Machine-learning estimates, not calculations

Calculations on the vacancy-beryllium pair (Va_Se–Be_Zn) in zinc selenide (ZnSe) with surrogate DFT-HSE06 (remark: shallow levels aren't counted) yield a transition level above valence band (+2/0) of 1.46 eV. Calculations on the chlorine-arsenic pair (Cl_i–As_C) in diamond (C) with ML-DFT-HSE06 yield a binding energy (positive if they attract) (between neutral defects) of 2.28 eV. Calculations on the lithium-potassium pair (Li_i–K_i) in Ge with estimated DFT-HSE06 yield a binding energy (positive if they attract) (Fermi level at the valence band's top) of -0.16 eV. Calculations on Ca on In's site next to Cd on In's site in zinc-blende InP (space group F-43m) with surrogate DFT-HSE06 yield a binding energy (positive if they attract) (Ca_In(-1) + Cd_In(-1) + h⁺ → Ca_In–Cd_In(-1)) of 0 eV. With ML-estimated DFT-HSE06, we obtain for the copper-titanium pair (Cu_i–Ti_Al) in α-Al2O3 (space group R-3c, rhombohedral) (remark: shallow levels aren't counted) a transition level above valence band (+4/+3) of 0.36 eV. With surrogate DFT-HSE06, we obtain for the vacancy-sulfur pair (Va_W–S_Se) in 2H-WSe2 a binding energy (positive if they attract) (S_Se(0) + v_W(0) → S_Se–v_W(0)) of 0.35 eV. Calculations on an interstitial vanadium atom paired with lanthanum replacing gallium in gallium phosphide (GaP) with ML-estimated DFT-HSE06 yield a binding energy (positive if they attract) (between neutral defects) of 0.27 eV. Calculations on the sodium-manganese pair (Na_i–Mn_Ga) in monoclinic Ga2O3 with estimated DFT-HSE06 yield a binding energy (positive if they attract) (Fermi level at mid-gap) of 0.12 eV. With estimated DFT-HSE06, we obtain for the manganese-fluorine pair (Mn_i–F_i) in rhombohedral AlLaO3 (space group R-3c, rhombohedral) a binding energy (positive if they attract) (between neutral defects) of 3.23 eV. Calculations on the zirconium-titanium pair (Zr_Mg–Ti_Mg) in magnesium oxide (MgO) with ML-estimated DFT-HSE06 (remark: shallow levels aren't counted) yield a transition level above valence band (+4/+3) of 2.13 eV. With ML-predicted DFT-r2SCAN, we obtain for Va_Ta-mediated Bi_Ta diffusion in tantalum nitride (TaN) (space group P-6m2, hexagonal) (WC-type) a migration barrier of 4 eV. Calculations on Cd migration by the vacancy mechanism in SiC (space group F-43m) (3C, on Si's site, paired with a vacancy of Si, charge +1) with estimated DFT-r2SCAN yield a migration barrier of 5.19 eV. With estimated DFT-HSE06, we obtain for the tin-sodium pair (Sn_Ga–Na_Ga) in gallium nitride (GaN) (remark: shallow levels aren't counted) a transition level below conduction band (+1/0) of 2.94 eV. Calculations on the niobium-cadmium pair (Nb_Hf–Cd_Hf) in monoclinic HfO2 (space group P21/c, monoclinic) with ML-estimated DFT-HSE06 yield a binding energy (positive if they attract) (Fermi level at mid-gap) of 0.69 eV. Calculations on the manganese-carbon pair (Mn_Hf–C_Hf) in hafnium zirconium oxide (HfZrO4) (space group Pc, monoclinic) (compositionally ordered alloy) with surrogate DFT-HSE06 (remark: shallow levels aren't counted) yield a transition level above valence band (-1/-2) of 2.87 eV. With surrogate DFT-HSE06, we obtain for the vacancy-copper pair (Va_Ga–Cu_In) in CuAu-I ordered GaInAs2 (space group P-4m2, tetragonal) (compositionally ordered alloy) a binding energy (positive if they attract) (Fermi level at the conduction band's bottom) of -0.46 eV. Calculations on Si on S's site next to interstitial Ni in zinc-blende ZnS (space group F-43m) with ML-predicted DFT-HSE06 (remark: shallow levels aren't counted) yield a transition level above valence band (0/-1) of 1.97 eV. With ML-DFT-r2SCAN, we obtain for Va_O-mediated Cl_O diffusion in lanthanum oxide (La2O3) (space group P-3m1, trigonal) (hexagonal, 3+ charge state) a migration barrier of 1.42 eV. Calculations on interstitial rhenium diffusion in indium oxide (In2O3) (space group Ia-3, cubic) (bixbyite, 2+ charge state) with surrogate DFT-r2SCAN yield a migration barrier of 1.73 eV. Calculations on Pd on Si's site next to Zn on Si's site in diamond cubic Si (space group Fd-3m) with ML-predicted DFT-HSE06 (remark: shallow levels aren't counted) yield a transition level above valence band (0/-1) of 0.93 eV. With ML-predicted DFT-HSE06, we obtain for the zirconium-fluorine pair (Zr_i–F_i) in m-ZrO2 (remark: shallow levels aren't counted) a transition level below conduction band (+1/0) of 0.76 eV. Calculations on Be on Al's site next to Sn on Al's site in wurtzite AlN (space group P63mc) with surrogate DFT-HSE06 (remark: shallow levels aren't counted) yield a transition level above valence band (0/-2) of 4.96 eV. With surrogate DFT-HSE06, we obtain for Fe on Si's site next to S on O's site in alpha-quartz SiO2 (space group P3221) (remark: shallow levels aren't counted) a transition level above valence band (+2/+1) of 0.92 eV. Calculations on Re on Ga's site next to a vacancy of Ga in zinc-blende GaAs (space group F-43m) with ML-DFT-HSE06 yield a binding energy (positive if they attract) (Re_Ga(0) + v_Ga(-3) → Re_Ga–v_Ga(-3)) of 0.23 eV.